Estimates for ideal, clean interfaces

ML-r²SCAN+rVV10 predicts that fcc cobalt (100) on a monoclinic SrGa₄O₇ (110) substrate (remark: this method failed a lab check: work of separation) has a work of separation of 1.34 J/m².
ML-r²SCAN+rVV10 predicts that cubic strontium titanate (110) on an orthorhombic calcium orthostannate (101) substrate has a work of separation of 1.3 J/m².
ML-r²SCAN+rVV10 predicts that rhombohedral cesium oxide (0001) on a tetragonal barium orthoplumbate (110) substrate has a work of separation of 0.49 J/m².
ML-r²SCAN+rVV10 predicts that rhombohedral cesium germanium iodide (11-20) on a tetragonal praseodymium oxychloride (001) substrate has a work of separation of 0.19 J/m².
ML-r²SCAN+rVV10 predicts that Fm-3m ErAs(100) on Cmcm VB(111) has a work of separation of 2.31 J/m².
ML-r²SCAN+rVV10 predicts that orthorhombic Ba₂ZnAs₂ (010) on a cubic sodium chloride (110) substrate has a work of separation of 0.45 J/m².
ML-r²SCAN+rVV10 gives cubic lithium antimonide (111) on a corundum-type Mg₄Nb₂O₉ (0001) substrate a work of separation of 1.25 J/m².
ML-r²SCAN+rVV10 predicts that rhombohedral thallium bismuth telluride (0001) on a β-BaO₂H₂ (001) substrate has a work of separation of 0.46 J/m².